Crystal, Space group, Theory, Remark, Minimum lattice contribution to the thermal conductivity [W m⁻¹ K⁻¹]
Co5Cu3Y6Zr, R-3c, ML-DFT (r2SCAN), "probably metallic, and in good metals electrons carry most of the heat", 0.661